Machine-learning estimates, not calculations

{"formula": "monoclinic HfO2", "sg": "P21/c", "case": "interstitial Co next to interstitial F", "xc": "estimated HSE06", "pairing energy (Co_i⁰ + F_i⁻ ⇌ (Co_i-F_i)⁻, isolated defects minus complex) [eV]": 0.32}
{"formula": "wurtzite zinc(II) oxide", "sg": "P6_3mc", "case": "rhenium–sulfur complex (Re_Zn–S_O)", "xc": "surrogate HSE06", "remark": "shallow levels aren't counted", "(2+/3+) level relative to the valence band maximum [eV]": 1.06}
{"formula": "aluminum nitride", "sg": "P6_3mc", "case": "bromine diffusing interstitially, wurtzite, q=+3", "xc": "estimated HSE06", "migration barrier [eV]": 2.04}
{"formula": "h-BN", "sg": "P63/mmc", "case": "P on N's site next to Si on B's site", "xc": "ML-estimated HSE06", "remark": "shallow levels aren't counted", "(-/0) level relative to the valence band maximum [eV]": 3.48}
{"formula": "monoclinic gallium(III) oxide", "case": "magnesium–chlorine complex (Mg_Ga–Cl_i)", "xc": "estimated HSE06", "remark": "shallow levels aren't counted", "(-/0) level's depth below the conduction band minimum [eV]": 0.93}
{"formula": "quartz (silicon dioxide)", "sg": "P3_221", "case": "beryllium–fluorine complex (Be_Si–F_O)", "xc": "ML-estimated HSE06", "pairing energy (neutral defects, isolated defects minus complex) [eV]": 6.35}
{"formula": "4H-silicon carbide", "sg": "P6_3mc", "case": "aluminum–selenium complex (Al_Si–Se_C)", "xc": "surrogate HSE06", "remark": "shallow levels aren't counted", "(0/+) level relative to the valence band maximum [eV]": 2.94}
{"formula": "θ-aluminum oxide", "case": "boron–manganese complex (B_Al–Mn_Al)", "xc": "surrogate HSE06", "pairing energy (B_Al⁰ + Mn_Al⁰ ⇌ (B_Al-Mn_Al)⁰, isolated defects minus complex) [eV]": 0.23}
{"formula": "baddeleyite (zirconium dioxide)", "case": "indium–magnesium complex (In_Zr–Mg_Zr)", "xc": "estimated HSE06", "remark": "shallow levels aren't counted", "(+/2+) level relative to the valence band maximum [eV]": 0.27}
{"formula": "hafnon (hafnium orthosilicate)", "case": "lanthanum–sulfur complex (La_Hf–S_O)", "xc": "ML-HSE06", "pairing energy (La_Hf⁻ + S_O²⁻ ⇌ (La_Hf-S_O)³⁻, isolated defects minus complex) [eV]": -0.29}
{"formula": "IGZO", "sg": "P2/m", "case": "hafnium–rhenium complex (Hf_Zn–Re_In), atomically ordered alloy", "xc": "estimated HSE06", "pairing energy (E_F at midgap, isolated defects minus complex) [eV]": -1.19}
{"formula": "2H-tungsten diselenide", "case": "germanium–tantalum complex (Ge_W–Ta_W)", "xc": "estimated HSE06", "pairing energy (Ge_W⁰ + Ta_W⁻ + h⁺ ⇌ (Ge_W-Ta_W)⁰, isolated defects minus complex) [eV]": 0.01}
{"formula": "cubic yttria", "sg": "Ia-3", "case": "germanium–tellurium complex (Ge_Y–Te_O)", "xc": "surrogate HSE06", "remark": "shallow levels aren't counted", "(3-/2-) level relative to the valence band maximum [eV]": 5.23}
{"formula": "alpha-stannous oxide", "sg": "P4/nmm", "case": "aluminum–tellurium complex (Al_Sn–Te_O)", "xc": "estimated HSE06", "pairing energy (neutral defects, isolated defects minus complex) [eV]": 0.41}
{"formula": "rock-salt magnesia", "case": "aluminum–germanium complex (Al_Mg–Ge_Mg)", "xc": "ML-estimated HSE06", "remark": "shallow levels aren't counted", "(3-/-) level relative to the valence band maximum [eV]": 6.48}
{"formula": "yttrium trifluoride", "sg": "Pnma", "case": "sulfur diffusing interstitially, orthorhombic, q=0", "xc": "estimated r²SCAN", "migration barrier [eV]": 0.63}
{"formula": "indium(III) phosphide", "sg": "F-43m", "case": "ruthenium diffusing interstitially, zinc-blende, q=+2", "xc": "surrogate r²SCAN", "migration barrier [eV]": 1.32}
{"formula": "copper(I) oxide", "sg": "Pn-3m", "case": "arsenic–tantalum complex (As_Cu–Ta_Cu)", "xc": "estimated HSE06", "pairing energy (E_F at the CBM, isolated defects minus complex) [eV]": 0.11}
{"formula": "ZnS", "sg": "F-43m", "case": "Hf migration by the vacancy mechanism, zinc-blende, on Zn's site, paired with a vacancy of Zn, charge 0", "xc": "surrogate r²SCAN", "migration barrier [eV]": 1.61}
{"formula": "zircon (ZrSiO4)", "case": "indium–cobalt complex (In_Zr–Co_i)", "xc": "ML-predicted HSE06", "pairing energy (In_Zr⁻ + Co_i⁰ ⇌ (In_Zr-Co_i)⁻, isolated defects minus complex) [eV]": 0.31}
{"formula": "hexagonal lanthana", "case": "niobium–scandium complex (Nb_La–Sc_La)", "xc": "ML-predicted HSE06", "remark": "shallow levels aren't counted", "(2+/3+) level relative to the valence band maximum [eV]": 0.36}
{"formula": "carbon", "sg": "Fd-3m", "case": "platinum–nitrogen complex (Pt_C–N_i)", "xc": "ML-predicted HSE06", "pairing energy (Pt_C⁰ + N_i⁺ ⇌ (Pt_C-N_i)⁺, isolated defects minus complex) [eV]": 2.93}
{"formula": "silicon-I", "case": "manganese–manganese complex (Mn_i–Mn_i)", "xc": "ML-estimated HSE06", "pairing energy (neutral defects, isolated defects minus complex) [eV]": 1.13}
{"formula": "cadmium telluride", "sg": "F-43m", "case": "diffusion of tellurium-site nitrogen via tellurium vacancies, zinc-blende, q=-1", "xc": "ML-r²SCAN", "migration barrier [eV]": 1.83}